Estimates, from a fitted model

compound | ML-estimated band gap [eV]
Li2VI3O11, 2.56
K0.85Na0.15EuGeS4, 1.73
BaTe3As [#19], 0.82
TiV2O5, 0.65
La2NiSnO6, 3.15
Na5Li6(BO2)11, 6.22
CsTi0.69W1.31O6, 3.29
As2Ba2Be [#14], 1.14
Pb0.98Sr0.02S, 0.45
Ge2Se3O8, 4.57
CuBiSe2, 0.67
MgAs, 1.08
La2Se4Cd, 1.92
RbFeSe3O8 [P-1], 2.58
GeC0.94O0.06 [#186], 2.30
CdSe0.47S0.53, 2.01